{"formula": "melt-quenched amorphous silver-selenium-sulfur (9 at.% Ag, 79 at.% Se and 12 at.% S)", "xc": "ML-r2SCAN with HSE06's shift", "remark": "a learned potential made the glass; this method failed a lab check", "estimated Tauc gap [eV]": 1.03}
{"formula": "Ba₃In₂O₆", "sg": "I4/mmm", "case": "F dopant on an O site, in the growth limit that most favours this defect", "xc": "ML-r2SCAN with HSE06 band edges", "remark": "further charges may be stable", "formation energy with Fermi level in mid gap [eV]": -0.45}
{"formula": "Ca-terminated CaSnO₃(010)/CuAu(101) interface", "xc": "ML-r2SCAN+rVV10", "remark": "this method failed a lab check", "work of separation [J/m²]": 0.90}
{"formula": "Ni2RhPt8", "sg": "P-1", "case": "(013) surface", "xc": "an ML model of the study of adsorption in HSE06 (starting from r2SCAN's structures)", "adsorption energy of S by HSE06 [eV]": -1.78}
{"formula": "Li₂O(110)/Al₃Sc(111) interface", "xc": "ML-r2SCAN+rVV10 with HSE06 band edges", "electron barrier [eV]": 2.81}
{"formula": "AlSi₆", "sg": "P-3m1", "case": "Si–Al antisite pair, charge: 0", "xc": "ML-DFT (r2SCAN)", "energy to exchange two nearby atoms [eV]": 0.75}
{"formula": "SrGa₄In₂Ge₄", "sg": "I-42m", "xc": "ML-hybrid DFT (HSE06)", "estimated band gap [eV]": 0.04}
{"formula": "amorphous HfO₂/largely disordered Lu₃Nb interface, with 7 interfacial O atoms per nm²", "xc": "ML-DFT (r2SCAN)", "remark": "a learned potential made the glass; this method failed a lab check", "effective work function [eV]": 3.34}
{"formula": "CuZn(110) on B-ended TaB2(0001) (aluminium diboride structure)", "xc": "ML-r2SCAN+rVV10", "remark": "this method failed a lab check", "work of separation [J/m²]": 2.76}
{"formula": "FeTe2", "sg": "Pnnm", "case": "(010) surface, from the bulk band edges", "xc": "ML-hybrid DFT (HSE06)", "ionization energy [eV]": 4.80}
{"formula": "Y₂Au/Si(110) metal-semiconductor junction", "xc": "ML-r2SCAN with HSE06 band edges", "remark": "this method failed a lab check", "electron barrier [eV]": 0.36}
{"formula": "KCo₄(PO₄)₃", "sg": "Pnnm", "case": "(110) facet", "xc": "ML-r2SCAN+U", "ionization energy [eV]": 5.54}
{"formula": "Rb₄Na₂As₂SeO₇", "sg": "Cmc2₁", "case": "(010) facet", "xc": "ML-DFT (r2SCAN)", "ionization energy [eV]": 3.35}
{"formula": "amorphous Si0.8B0.2O1.9 on monolayer MoSe2", "xc": "ML-r2SCAN with hybrid band edges", "remark": "a learned potential made the glass; this method failed a lab check", "electron barrier [eV]": 2.88}
{"formula": "NaCuZrS₃", "sg": "Cmcm", "case": "Al dopant on a Zr site", "xc": "ML-hybrid DFT (HSE06)", "remark": "further charges may be stable", "transition level above valence band (0/-1) [eV]": 0.06}
{"formula": "monolayer GeSe on Cu(100)", "xc": "ML-r2SCAN+rVV10", "unrelaxed work of separation [J/m²]": 1.34}
{"formula": "trilithium niobate (Li₃NbO₄)", "sg": "P4₁22", "xc": "ML-DFT (r2SCAN)", "shear modulus [GPa]": 58}
{"formula": "SrAgScTe3", "sg": "P21/m", "case": "(001) surface, from the bulk band edges", "xc": "ML-hybrid DFT (HSE06)", "ionization energy [eV]": 4.99}
{"formula": "amorphous Al₂O₃/crystalline Tc interface, with 2 interfacial O atoms per nm²", "xc": "ML-DFT (r2SCAN)", "remark": "a learned potential made the glass", "unrelaxed work of separation [J/m²]": 1.72}
{"formula": "Rb12GdBi7Cl36", "sg": "P4/mmm", "xc": "ML-r2SCAN+rVV10", "estimated band gap [eV]": 3.12}
{"formula": "Al₂TeO₆", "sg": "P321", "case": "vacant Te site", "xc": "ML-r2SCAN with HSE06 band edges", "remark": "further charges may be stable", "transition level above valence band (+1/0) [eV]": 1.91}
{"formula": "monoclinic MgMoO₄(010)/cubic BAs(110) stack", "xc": "ML-r2SCAN+rVV10 with HSE06 band edges", "valence offset (film less substrate) [eV]": -3.64}
{"formula": "GdYS3", "sg": "Pnma", "case": "neutral S vacancy, S-rich", "xc": "ML-HSE06+D3", "formation energy [eV]": 3.87}
{"formula": "ScZrBeIr₂", "sg": "I-4m2", "xc": "ML-DFT (r2SCAN)", "shear modulus [GPa]": 37.5}